We used a machine-learned model to estimate what the named method would give for every value below; these are not calculations or measurements. Some random noise has been added.

Our ML-DFT (r2SCAN) estimate of the dopant segregation energy (best interface site relative to the semiconductor interior, negative if the interface is preferred) for Be occupying one Ge site located at the Ge(111)/In boundary (remark: an idealized interface) is 0.01 eV.
For the Pt(001)/GaPO₄(011̄2) (berlinite structure) interface with B impurities at 8.9e14 cm⁻² (remark: this method failed a lab check: a work of adhesion's change between two substrates), we find the ML-r2SCAN+rVV10 film-substrate work of separation (including relaxation, with the impurity remaining on the surface where it is more stable) to be 1.4 J/m².
Note on a vacancy of Ga next to interstitial Pd in zinc-blende GaP (F-43m): E$_{bind}$ for neutral defects (energy released on pairing) with ML-hybrid DFT (HSE06) is 4.6 eV.
With the ML-hybrid DFT (HSE06) functional, the trap binding energy (last interstitial only, all species neutral, positive if trapped) for the complex formed when a single Ag interstitial joins the vacancy-centred AlV cluster in diamond-cubic Ge (Fd-3m) works out to 3.3 eV.
The entry for the Cd(0001)/B-ended AlB₂(0001) (aluminium diboride structure) interface after the addition of 1.8e14 atoms/cm² of Cl (remark: this method has passed no lab check, and failed one on pairs that react) records the ML-r2SCAN+rVV10 work of separation (relaxed, with the impurity staying on whichever surface gives the lower energy) as 1.3 J/m².
The table lists the ML-hybrid DFT (HSE06) pairing energy (neutral defects, energy released on pairing) for a Li–Li defect pair (Li_i–Li_Ge) in zinc-blende SiGe (No. 216, long-range-ordered alloy) as about 1.5 eV.
Estimated relaxed adhesion energy (work per area to split the interface, minimized over which surface keeps the impurity) for Ta(110) bonded to ZrO₂(001) (tetragonal zirconia structure) with 7.7 atoms of H per square nanometre in between (remark: not checked against measurements) (ML-DFT (r2SCAN)): 1.4 J/m².
